ML estimates for known or invented materials (not first-principles results).

When triclinic H19C33Cl3O6 (P-1) is calculated with ML-HSE06, the predicted band gap is 2.27 eV.
When rhombohedral RbRh3In5Ga (R-3m) is calculated with ML-HSE06, the predicted band gap is 0.00 eV.
When cubic BaReF6 (Fm-3m) is calculated with ML-HSE06, the predicted band gap is 4.23 eV.
We ran ML-HSE06 on tetragonal AgSbAs2 (I-4m2) and found that its predicted band gap is 0.00 eV.
We ran ML-DD-r²SCANH with spin-orbit coupling on cubic Fr3AsSe3 (P213) and found that its predicted band gap is 3.72 eV.
When Nb3ZnInSnO6 (P-6c2) is calculated with ML-HSE06, the predicted band gap is 0.00 eV.
When monoclinic CuCdPoO4 (C2/c) is calculated with ML-HSE06, the predicted band gap is 2.96 eV.
When TaReO6 (R3m) is calculated with ML-HSEsol, the predicted band gap is 3.60 eV.